Calculated results with some random noise added

Calculations on the complex formed by an Al dopant on a Ge site and an As dopant on a Ge site in rutile germanium dioxide (#136) with approximate HSE06 yield a binding energy of the complex for neutral defects (positive means attraction) of 3.94 eV.

Calculations on a substitutional Pd impurity in c-silicon with approximate HSE06 yield a donor level (+/0) above Ev of 0.24 eV.

Calculations on a Hf dopant on an Al site in w-aluminum nitride with approximate HSE06 yield an acceptor level (0/-) below Ec of 0.16 eV.

Calculations on the complex formed by an Y dopant on a Zr site and an Y dopant on a Zr site in HfZrO4 (HZO) (#7) (an ordered alloy) with approximate HSE06 yield a binding energy of the complex for neutral defects (positive means attraction) of 0.56 eV.

Calculations on the complex formed by a Be dopant on a Ga site and a vacant Ga site in β-gallium oxide with approximate HSE06 (remark: Be_Ga–v_Ga(+1) can rearrange into a lower defect; a lower state of Be_Ga–v_Ga(+1) may be missing; Be_Ga–v_Ga can rearrange into a lower defect; v_Ga(+1) can rearrange into a lower defect; the host may rearrange around v_Ga(+1); v_Ga can rearrange into a lower defect) yield a binding energy of the complex for (Be_Ga-Va_Ga) (q = +1) from Be_Ga (q = 0) + Va_Ga (q = +1) (positive means attraction) of 0.33 eV.

With approximate HSE06, we obtain for Ca on Hf's site next to In on Hf's site in monoclinic HfO2 (P21/c) a binding energy of the complex for (Ca_Hf-In_Hf) (q = -3) from Ca_Hf (q = -2) + In_Hf (q = -1) (positive means attraction) of -0.54 eV.

With approximate HSE06, we obtain for the complex formed by a C dopant on an Al site and a Ge dopant on an Al site in alpha-alumina (#167) a binding energy of the complex for (C_Al-Ge_Al) (q = 0) from C_Al (q = -1) + Ge_Al (q = +1) (positive means attraction) of 0.6 eV.

Calculations on N on As's site next to a vacancy of Ga in zinc-blende GaAs (F-43m) with approximate HSE06 (remark: v_Ga can rearrange into a lower defect) yield a binding energy of the complex for (N_As-Va_Ga) (q = -2) from N_As (q = 0) + Va_Ga (q = -2) (positive means attraction) of 0.23 eV.

With approximate HSE06, we obtain for a vacant O site in cubic scandium oxide (#206) an acceptor level (0/-) above Ev of 5.54 eV.

Calculations on the complex formed by an O dopant on a C site and an O dopant on a C site in 3C-silicon carbide (#216) with approximate HSE06 yield a transition level (4+/2+) above Ev of 0.28 eV.

Calculations on the complex formed by a Ga dopant on a Sn site and a Zn dopant on a Sn site in rutile tin dioxide with approximate HSE06 yield a binding energy of the complex for (Ga_Sn-Zn_Sn) (q = -3) from Ga_Sn (q = -1) + Zn_Sn (q = -2) (positive means attraction) of -0.8 eV.

Calculations on diffusion of the F_O-Va_O complex in zircon-type ZrSiO4 (q = +3) with approximate r²SCAN (remark: The r2SCAN search in 324 sites also met a path whose top is at only about 2.3 eV) yield an energy barrier for three-dimensional migration of 2.39 eV.

Calculations on the complex formed by an Al dopant on a B site and a Be dopant on a B site in h-boron nitride with approximate HSE06 yield a binding energy of the complex for (Al_B-Be_B) (q = -1) from Al_B (q = 0) + Be_B (q = -1) (positive means attraction) of 0.3 eV.

Calculations on the complex formed by a Hf dopant on a Si site and a Mg dopant on a Si site in low quartz (silica) with approximate HSE06 (remark: the host may rearrange around Hf_Si–Mg_Si(0)) yield an acceptor level (0/-) above Ev of 3.2 eV.

Calculations on Zn on Ga's site next to a vacancy of N in wurtzite GaN (P63mc) with approximate HSE06 yield a binding energy of the complex for Fermi level in the middle of the gap (positive means attraction) of 1.07 eV.

Calculations on the complex formed by an Al dopant on a Mg site and a N dopant on an O site in periclase (magnesium oxide) with approximate HSE06 (remark: Al_Mg–N_O(+4) may not be converged; N_O(+4) may not be converged) yield a binding energy of the complex for Fermi level at the valence band maximum (positive means attraction) of -1.13 eV.

Calculations on the complex formed by a N dopant on an O site and a vacant In site in InGaZnO4 (IGZO) (#10) (an ordered alloy) with approximate HSE06 (remark: N_O–v_In(+4) may not be converged; N_O(+5) may not be converged; the host may rearrange around v_In(0)) yield a binding energy of the complex for Fermi level at the valence band maximum (positive means attraction) of 4.93 eV.

Calculations on Be on C's site in C (Fd-3m) with approximate HSE06 yield an acceptor level (0/-) above Ev of 0.8 eV.

Calculations on the complex formed by a Sn dopant on an In site and a vacant In site in bixbyite indium oxide (#206) with approximate HSE06 (remark: the host may rearrange around Sn_In–v_In(+2); the host may rearrange around v_In(+1)) yield a binding energy of the complex for (Sn_In-Va_In) (q = +2) from Sn_In (q = +1) + Va_In (q = +1) (positive means attraction) of 0.12 eV.

Calculations on the complex formed by a P dopant on a Si site and a P dopant on a Si site in β-silicon nitride with approximate HSE06 (remark: P_Si–P_Si(-6) may not be converged; some electrons of P_Si–P_Si(-6) may be the host's own; some electrons of P_Si(-3) may be the host's own) yield a binding energy of the complex for (P_Si-P_Si) (q = -6) from P_Si (q = -3) + P_Si (q = -3) (positive means attraction) of -1.64 eV.

With approximate r²SCAN, we obtain for diffusion of the Mn_Ta-Va_Ta complex in rock-salt tantalum carbide (remark: The lowest form has the vacancy as far from the guest as the definition allows, so they may repel, and be kept together only by the definition) an energy barrier for three-dimensional migration of 4.89 eV.

Calculations on P on Si's site next to a vacancy of O in HfSiO4 (I41/amd) with approximate HSE06 yield a transition level (3+/+) above Ev of 1.95 eV.

Calculations on the complex formed by a Hf dopant on a La site and a vacant O site in A-type lanthanum oxide with approximate HSE06 yield a double donor level (2+/+) above Ev of 4.36 eV.

Calculations on the complex formed by an In dopant on a Zn site and a Sn dopant on a Zn site in wurtzite zinc oxide (#186) with approximate HSE06 yield a binding energy of the complex for (In_Zn-Sn_Zn) (q = +3) from In_Zn (q = +1) + Sn_Zn (q = +2) (positive means attraction) of -0.69 eV.

Calculations on the complex formed by a Li dopant on a Zn site and a H interstitial in cubic zinc selenide with approximate HSE06 yield a transition level (0/2-) above Ev of 2.13 eV.

Calculations on Ca_i diffusion in ordered zinc-blende SiGe (q = +2) with approximate r²SCAN yield an energy barrier for three-dimensional migration of 1.91 eV.